These calculated values have been blurred a little, so none is exact

1. monoclinic ZrO2 (P21/c), Ti on Zr's site next to a vacancy of O: approximate HSE06 binding energy for (Ti$_\text{Zr}$-V$_\text{O}$) (q = -1) formed from Ti$_\text{Zr}$ (q = -1) + V$_\text{O}$ (q = 0) (positive means attraction) 0.13 eV
2. MgO (Fm$\bar{3}$m, No. 225), sodium atom occupying a magnesium lattice site paired with a sodium atom occupying a magnesium lattice site: approximate HSE06 binding energy for Fermi energy at mid-gap (positive means attraction) -0.49 eV
3. monoclinic HfO$_{2}$ (P2$_{1}$/c, No. 14), silicon atom occupying a hafnium lattice site paired with a titanium atom occupying a hafnium lattice site: approximate HSE06 binding energy for Fermi energy at mid-gap (positive means attraction) 0.08 eV
4. InGaZnO$_{4}$ (P2/m, No. 10), aluminum atom occupying a gallium lattice site paired with a tin atom occupying a gallium lattice site, chemically ordered alloy: approximate HSE06 binding energy for neutral defects (positive means attraction) 0.26 eV
5. β-Ga$_{2}$O$_{3}$ (C2/m, No. 12), chlorine atom occupying an oxygen lattice site paired with a germanium atom occupying a gallium lattice site: approximate HSE06 binding energy for neutral defects (positive means attraction) -0.36 eV
6. hexagonal La$_{2}$O$_{3}$ (P$\bar{3}$m1, No. 164), fluorine atom occupying an oxygen lattice site paired with a silicon atom occupying a lanthanum lattice site: approximate HSE06 (remark: some electrons of F_O–Si_La(-5) may be the host's own; F_O–Si_La(-5) may not be converged; the host may rearrange around F_O–Si_La(-5)) binding energy for Fermi energy at the conduction band edge (positive means attraction) 2.66 eV
7. wurtzite GaN, scandium atom occupying a gallium lattice site paired with a gallium monovacancy: approximate HSE06 (remark: Sc_Ga–v_Ga can rearrange into a lower defect) binding energy for (Sc$_\text{Ga}$-V$_\text{Ga}$) (q = -1) formed from Sc$_\text{Ga}$ (q = 0) + V$_\text{Ga}$ (q = -1) (positive means attraction) 0.44 eV
8. diamond (C), arsenic at a substitutional site paired with phosphorus at a substitutional site: approximate HSE06 (remark: As_C–P_C(0) has rearranged away from the named sites; the host may rearrange around As_C–P_C(0)) binding energy for (As$_\text{C}$-P$_\text{C}$) (q = 0) formed from As$_\text{C}$ (q = 0) + P$_\text{C}$ (q = 0) (positive means attraction) 1.48 eV
9. quartz (SiO$_{2}$) (P3$_{2}$21, No. 154), hafnium atom occupying a silicon lattice site paired with a phosphorus atom occupying a silicon lattice site: approximate HSE06 binding energy for (Hf$_\text{Si}$-P$_\text{Si}$) (q = +1) formed from Hf$_\text{Si}$ (q = 0) + P$_\text{Si}$ (q = +1) (positive means attraction) 0.72 eV
10. cuprite Cu$_{2}$O, magnesium atom occupying a copper lattice site paired with a copper monovacancy: approximate HSE06 (remark: the host may rearrange around v_Cu(0)) binding energy for neutral defects (positive means attraction) 3.57 eV
11. bixbyite In2O3 (Ia-3), Mo on In's site next to interstitial F: approximate HSE06 (remark: Mo_In–F_i(+2) is lower with its parts further apart; F_i(+1) can rearrange into a lower defect; F_i can rearrange into a lower defect) binding energy for Fermi level at the host's own trapped hole's level (positive means attraction) 0.27 eV
12. θ-Al$_{2}$O$_{3}$, hafnium atom occupying an aluminum lattice site paired with a nitrogen atom occupying an oxygen lattice site: approximate HSE06 binding energy for (Hf$_\text{Al}$-N$_\text{O}$) (q = -2) formed from Hf$_\text{Al}$ (q = -1) + N$_\text{O}$ (q = -1) (positive means attraction) 0.31 eV